FrCu3O2 [P-3m1] was studied in ML-r2SCAN, where its reflectivity below the band gap equals 0.124. triclinic SiGe4 [#2] was studied in ML-HSE06, where its reflectivity below the band gap equals 0.340. Within ML-HSE06, rhombohedral Sr7Pd4O15 [#166] is found to have a reflectivity below the band gap of 0.136. monoclinic Cs3CrF6 [#12] was studied in ML-r2SCAN+U+rVV10 and HSE06, where its reflectivity below the band gap equals 0.0388. monoclinic SrAl2S4 [#15] was studied in ML-HSE06, where its reflectivity below the band gap equals 0.118. monoclinic NaAuF4 [#15] was studied in ML-r2SCAN, where its reflectivity below the band gap equals 0.0478. triclinic CoV(PO4)2F2 [#2] was studied in ML-r2SCAN+U and HSE06, where its reflectivity below the band gap equals 0.117. Within ML-r2SCAN, monoclinic GaTaO4 [#13] is found to have a reflectivity below the band gap of 0.131.